{"formula": "Zr₂Rh on top of InGaAs₂(001)", "xc": "ML-r2SCAN with HSE06 band edges", "remark": "this method failed a lab check", "n-type SBH [eV]": -0.2}
{"formula": "YS on CdTe(001)", "xc": "ML-r2SCAN with HSE06 band edges", "remark": "this method failed a lab check", "n-type SBH [eV]": 0.3}
{"formula": "InBi on top of c-BN(001)", "xc": "ML-r2SCAN with HSE06 band edges", "remark": "this method failed a lab check", "n-type SBH [eV]": 3.3}
{"formula": "TiNi₃ on top of ZnO(0001̄)", "xc": "ML-r2SCAN with HSE06 band edges", "remark": "this method failed a lab check", "n-type SBH [eV]": 0.3}
{"formula": "CaSi on top of ZnO(0001)", "xc": "ML-r2SCAN with HSE06 band edges", "remark": "this method failed a lab check", "n-type SBH [eV]": -0.8}
{"formula": "LuSi on GaP(001)", "xc": "ML-r2SCAN with HSE06 band edges", "remark": "this method failed a lab check", "n-type SBH [eV]": 0.9}
{"formula": "AuIn₂ on top of 4H-SiC(0001̄)", "xc": "ML-r2SCAN with HSE06 band edges", "remark": "this method failed a lab check", "n-type SBH [eV]": 2.3}
{"formula": "Re on top of AlGaN₂(101̄0)", "xc": "ML-r2SCAN with HSE06 band edges", "remark": "this method failed a lab check", "n-type SBH [eV]": 1.9}
{"formula": "Ti₃Au on top of Si(001)", "xc": "ML-r2SCAN with HSE06 band edges", "remark": "this method failed a lab check", "n-type SBH [eV]": 0.3}
{"formula": "Fe on top of AlN(0001̄)", "xc": "ML-r2SCAN with HSE06 band edges", "remark": "this method failed a lab check", "n-type SBH [eV]": 2.7}
{"formula": "HfW₂ on top of Si(110), with segregated Sn", "xc": "ML-r2SCAN with HSE06 band edges", "remark": "this method failed a lab check", "n-type SBH [eV]": 0.4}
{"formula": "Ti₂Cu₃ on top of CdTe(001)", "xc": "ML-r2SCAN with HSE06 band edges", "remark": "this method failed a lab check", "n-type SBH [eV]": 0.3}
{"formula": "Ti3Au on AlGaN2(10-10)", "xc": "ML-r2SCAN with HSE06 band edges", "remark": "this method failed a lab check", "n-type SBH [eV]": 1.4}
{"formula": "TiC on top of ZnSe(001)", "xc": "ML-r2SCAN with HSE06 band edges", "remark": "this method failed a lab check", "n-type SBH [eV]": 0.6}
{"formula": "Ti₂N on top of ZnS(110)", "xc": "ML-r2SCAN with HSE06 band edges", "remark": "this method failed a lab check", "n-type SBH [eV]": 1.2}
{"formula": "YAu on top of N-terminated diamond(001)", "xc": "ML-r2SCAN with HSE06 band edges", "remark": "this method failed a lab check", "n-type SBH [eV]": 3.6}
{"formula": "Nb₃Pt on top of CdSe(0001)", "xc": "ML-r2SCAN with HSE06 band edges", "remark": "this method failed a lab check", "n-type SBH [eV]": -0.4}
{"formula": "AuGa2 on SiGe(110)", "xc": "ML-r2SCAN with HSE06 band edges", "remark": "this method failed a lab check", "n-type SBH [eV]": 0.9}
{"formula": "ScGa on top of Si(001)", "xc": "ML-r2SCAN with HSE06 band edges", "remark": "this method failed a lab check", "n-type SBH [eV]": 0.1}
{"formula": "VAu2 on c-BN(110)", "xc": "ML-r2SCAN with HSE06 band edges", "remark": "this method failed a lab check", "n-type SBH [eV]": 2.9}
{"formula": "Lu on 3C-SiC(110)", "xc": "ML-r2SCAN with HSE06 band edges", "remark": "this method failed a lab check", "n-type SBH [eV]": 0.7}
{"formula": "FeSn on GaN(0001)", "xc": "ML-r2SCAN with HSE06 band edges", "remark": "this method failed a lab check", "n-type SBH [eV]": 0.8}
{"formula": "Hf₄CuSi₄ on top of ZnO(0001̄)", "xc": "ML-r2SCAN with HSE06 band edges", "remark": "this method failed a lab check", "n-type SBH [eV]": 0.1}
{"formula": "Zr₃Ga₂ on top of diamond(001)", "xc": "ML-r2SCAN with HSE06 band edges", "remark": "this method failed a lab check", "n-type SBH [eV]": 3.9}